This document contains no calculations or measurements, only machine-learned estimates of what each named method would give. Some random noise has been added.

For the B-S pair (B_i–S_Si) in Si, ML-HSE gives the binding energy of the complex (positive means attraction) for neutral pair from neutral constituents as 2.67 eV.
The ML-HSE data give the pairing energy for neutral pair from neutral constituents (energy cost of separating the pair) for a W–As defect pair (W_i–As_Si) in zinc-blende SiGe (long-range-ordered alloy) as 0.0 eV.
Q: What is the ML-HSE Eb (isolated defects minus complex) for neutral defects for Zn on Si's site next to interstitial Ta in diamond cubic Si (Fd-3m)? A: 1.9 eV.
Here the interstitial-to-cluster binding energy for a cluster of four Sn substituted next to a vacancy in diamond-cubic Ge (Fd-3m, no. 227) with a single fluorine interstitial attached (remark: all defects neutral) is given by ML-HSE as about 1.4 eV.
Note on the defect in diamond cubic Si (Fd-3m) made by adding the Cu_i defect to the Mg4V complex: interstitial detachment energy (cost of moving the added interstitial far from the cluster, all species neutral) with ML-HSE is 2.1 eV.
Modelling La on Ge's site next to P on Si's site in zinc-blende SiGe (F-43m, an ordered alloy) with ML-HSE, one finds that the binding energy E_b (positive means attraction) for neutral pair from neutral constituents is 2.3 eV.
Entry for an extra hydrogen atom between lattice sites held at a single C4V defect in Si-I (remark: all defects neutral): ML-HSE incremental interstitial binding energy = 3.4 eV.
Applied to an extra iron atom between lattice sites trapped by a cluster of two S substituted next to a vacancy in Si, ML-HSE gives the incremental binding energy (separate cluster and interstitial minus the combined complex, all neutral) as about 2.2 eV.
The ML-HSE data give the binding energy (positive = bound) for neutral pair from neutral constituents for a nearest-neighbor Fᵢ–Pt_Si pair in zinc blende SiGe (No. 216, ordered alloy) as about 1.04 eV.
For a system consisting of a vacancy whose nearest neighbours include two Mg and one N in diamond cubic Si (Fd-3m, #227), the ML-HSE overall cluster binding energy (all species neutral, positive when more stable than the fully separated parts) is 6.05 eV.
Using ML-HSE, we find that the binding energy of the complex for neutral pair from neutral constituents (positive if bound) for Co on Ge's site next to interstitial F in zinc-blende SiGe (F-43m, an ordered alloy) is about 1.22 eV.
Result for Zr on Ge's site next to interstitial Zr in zinc-blende SiGe (F-43m, an ordered alloy), ML-HSE level, binding energy (positive if they attract) (between neutral defects): 1.4 eV.
The value we adopt for the ML-HSE binding energy E$_{b}$ for neutral defects (energy cost of separating the pair) of As on Si's site next to O on Ge's site in zinc-blende SiGe (F-43m, an ordered alloy) is 0.96 eV.
